Surrogate-model predictions for possibly hypothetical materials (not calculations).

[ML-r²SCAN+rVV10] Zr(ScH3)F4 (P-1, no. 2): gap slope with pressure = 0 meV/GPa